Values estimated by a neural network for known or invented materials (not calculations)

ML-r2SCAN meta-GGA run on a-SiO₂/a-HfO₂ interface with Ac–Gd oxide interlayer (cation ratio 50:50) (remark: a learned potential made the glass; this method failed a lab check; the HfO2 is largely crystalline) finished: threshold voltage shift = -0.55 V
ML-HSE06 hybrid DFT run on KMg₄P₃ (P4/mmm, tetragonal), K_Mg center (remark: further charges may be stable) finished: (0/−1) charge transition level above the VBM = 0.3 eV
ML-r²SCAN+rVV10 run on amorphous Te-Sb-Ge (24 at.% Sb and 21 at.% Ge, balance Te) (remark: a learned potential made the glass) finished: elastic modulus (E) = 23 GPa
ML-r²SCAN+rVV10 run on amorphous HfAlON (33.5 at.% Hf, 2.9 at.% Al, 47.6 at.% O and 15.9 at.% N) (remark: a learned potential made the glass) finished: mass density = 9.5 g/cm^3
ML-r²SCAN+rVV10 run on amorphous Mg26Te52Se22 (remark: a learned potential made the glass) finished: E_form = -0.4 eV per atom
ML-r2SCAN meta-GGA run on a-SiO₂/a-HfO₂ interface with Th–Lu oxide interlayer (cation ratio 75:25) (remark: a learned potential made the glass; this method failed a lab check; the HfO2 is largely crystalline) finished: threshold voltage shift = -0.33 V
ML-r²SCAN+rVV10 with HSE06 band edges run on Li₃AuSe₂ (Ibam, orthorhombic), Cd_Au center (remark: further charges may be stable) finished: (0/−1) charge transition level above the VBM = 1.9 eV
ML-r2SCAN meta-GGA run on Zn₃Y₂H₂Se₅ (Imm2, orthorhombic) finished: heat of formation = -1.2 eV per atom
ML-r²SCAN+rVV10 with HSE06 band edges run on GaGeTe(0001) (R3̄m) on a ZnO(0001)A (P6₃mc) substrate, coincidence cell 2 finished: valence band offset of GaGeTe with respect to ZnO = 2.1 eV
ML-r²SCAN+rVV10 run on RhSbSe₄ (C2/m, monoclinic) (remark: without LO-TO splitting) finished: ω_max(Γ) = 257 cm-1
ML-r²SCAN+U run on LiCo₄AlSe₈ (F4̄3m, cubic) finished: rigidity modulus = 45 GPa
ML-r²SCAN+rVV10 run on amorphous Hf-Al-Nb-O (cation ratio Hf:Al:Nb = 76:20:4) (remark: a learned potential made the glass) finished: E_form = -3.6 eV per atom